* YPt2 on GaN(000-1): ML-r2SCAN meta-GGA specific interfacial energy 1.05 J/m2
* Li$_{2}$Au$_{3}$Sn(02$\bar{2}$1) surface [P$\bar{3}$m1]: ML-r2SCAN+rVV10 surface energy γ 0.88 J/m2
* NiAuCu$_{2}$ [P4/mmm]: ML-r2SCAN meta-GGA B$_{0}$ 175 GPa
* MgZrSiTe$_{2}$O$_{11}$ [R3]: ML-HSE06 hybrid DFT electronic contribution to the dielectric constant 3.71